Estimates, from a fitted model

For each compound: ML-estimated average volume per atom [Å³]; ML-estimated bulk modulus [GPa]; ML-estimated ΔH_f [eV atom⁻¹]; ML-estimated Debye temperature [K]; ML-estimated thermal conductivity [W/(cm K)]
NaTb₃OsO₆ is 13.17 140 -2.95 377 0.018
Yb₃In₃AgGe₂ is 23.1 64 -0.60 195 0.10
Rb₀.₂Cs₀.₈Si₂ is 31.1 20.0 -0.16 210 0.012
Ga3GeH5NF5 is 12.33 21.0 -1.39 246 0.013
Cs₂Nb₃Br₉ is 30.8 15.8 -1.41 134 0.0071
K4GdP12 is 25.6 23.7 -0.55 263 0.015
Sr₂PrRuO₆ is 14.18 130 -2.68 390 0.020
cubic Nb₄GaTe₄Se₄ (space group F4̄3m) is 24.4 76 -0.76 223 0.013